Machine-learning estimates, not calculations

Crystal; Functional; Remark; Work of separation [J/m²]
P63/mcm Zr5Al3C(10-11) on I4/mmm Th2N2Te(103); estimated r²SCAN+rVV10; this method failed a lab check: work of separation; 1.9
hexagonal MnAs(101̄0)/cubic TiN(100); estimated r²SCAN+rVV10; -; 0.9
cubic AlAs(110)/orthorhombic KNbO₃(010); estimated r²SCAN+rVV10; -; 1.4
chalcopyrite CuInTe₂(110)/cubic GaN(110); estimated r²SCAN+rVV10; -; 1.1